Machine-learning estimates, not calculations

Compound, Symmetry, Case, Method, Result
polar orthorhombic HfO2, "Pca2_1, orthorhombic", silver-indium pair (Ag_Hf–In_Hf), ML-estimated HSE06, binding energy for Ag_Hf^{+1} + In_Hf^{0} ⇌ (Ag_Hf–In_Hf)^{+1} (energy released on pairing) 0.61 eV
3C-SiC, -, arsenic-gold pair (As_Si–Au_Si), surrogate HSE06, binding energy for As_Si^{+1} + Au_Si^{0} ⇌ (As_Si–Au_Si)^{+1} (energy released on pairing) 0.12 eV